Surrogate-model predictions

## monoclinic HfO2 (P21/c), vacancy of O next to interstitial Li
ML-HSE06 hybrid DFT results
remark: shallow levels aren't counted
(+/3+) charge transition level below the CBM: 2.29 eV